Estimates, from a fitted model

# ML-estimated lattice constant a [Å]; ML-estimated bulk modulus [GPa]; ML-estimated CTE [10⁻⁶/K]
GaLi₃ [Fm-3m] is 6.52, 27.3, 32
Ca₂LiZnN₂ [P4₂/mnm] is 5.251, 80, 13
Mn₀.₈₂Sn₀.₁₈S [Fm-3m] is 6.53, 59, 14
NaLa(Te₂O₅)₂ [P4₂/nbc] is 9.61, 39.4, 18
Ba3CoTaO7 [I4/mmm] is 5.412, 111, 11
CrIr(OH)₆ [P4₂/n] is 7.71, 73, 17
Pt₃Sb₅Ti [P6₃/mcm] is 7.73, 129, 10
CeAl₄Si₂Pt [P4/mmm] is 4.189, 104, 11
K₂Sc₂Sr₃Te₂O₅ [I4/mmm] is 4.231, 58, 16
YbIn₂Ge₂ [P4/nmm] is 4.449, 55, 16
AgEr0.1Lu0.9Sn [P-62m] is 6.55, 80, 14
Nb2SB0.09C0.91 [P63/mmc] is 3.286, 205, 8
B₂Mo₀.₁₄W₀.₈₆ [P6₃/mmc] is 2.984, 333, 4.6
Li₀.₇₃Pr₀.₂₇Fe₂As₂ [I4/mmm] is 3.900, 74, 19
HoCu₄Al₈ [I4/mmm] is 8.52, 111, 15
MoBr2 [P-3m1] is 6.023, 14.4, 26